Surrogate-model predictions

Within ML-HSE, PdSiS3 (space group C2/m) is found to have an electronic part of the relative permittivity (εel) of 6.02.
Within ML-HSE, monoclinic ordered AgAlTe0.5S1.5 (space group C2, No. 5) is found to have an electronic part of the relative permittivity (εel) of 5.61.
Within ML-r2SCAN and r2SCAN+rVV10, SrY2Te4 (space group Pnma) is found to have an electronic part of the relative permittivity (εel) of 7.53.
orthorhombic Mg2FeO4 (space group Imma, No. 74) was studied in ML-r2SCAN+U, where its electronic part of the relative permittivity (εel) equals 4.73.
orthorhombic LaGdO3 (lanthanum gadolinium oxide) (space group Pnma, No. 62) was studied in ML-r2SCANh, where its electronic part of the relative permittivity (εel) equals 4.16.
Within ML-HSE, monoclinic LiDySe2 (space group P21/c, No. 14) is found to have an electronic part of the relative permittivity (εel) of 5.94.
Within ML-r²SCAN, rhombohedral K2Ta2SbN5 (space group R3m, No. 160) is found to have a r2SCAN electronic dielectric constant of 7.82.
orthorhombic ordered Mg0.5Zn0.5F2 (space group Cmc21, No. 36) was studied in ML-HSE, where its electronic part of the relative permittivity (εel) equals 2.05.
orthorhombic KIn(SeO3)2 (space group Pnma, No. 62) was studied in ML-r²SCAN, where its electronic part of the relative permittivity (εel) equals 3.10.
rhombohedral CaPd(BS3)2 (space group R-3, No. 148) was studied in ML-HSE, where its electronic part of the relative permittivity (εel) equals 8.4.
Mg4CoO8 (space group C2/m) was studied in ML-HSE, where its electronic part of the relative permittivity (εel) equals 4.43.
Within ML-HSE, Ba3Sc3In3PbF22 (space group P-3m1) is found to have an electronic part of the relative permittivity (εel) of 2.63.
triclinic BaLi2SiOS3 (space group P1, No. 1) was studied in ML-r2SCAN and r2SCAN+rVV10, where its electronic part of the relative permittivity (εel) equals 3.86.
Within ML-r²SCAN, monoclinic ScZr3N5 (space group C2/m, No. 12) is found to have an electronic part of the relative permittivity (εel) of 9.8.
Within ML-HSE, monoclinic LaY3Cr4O12 (space group Pm, No. 6) is found to have an electronic part of the relative permittivity (εel) of 4.69.
Within ML-HSE, orthorhombic MgTa2O6 (magnesium tantalate) (space group P21212, No. 18) is found to have an electronic part of the relative permittivity (εel) of 4.28.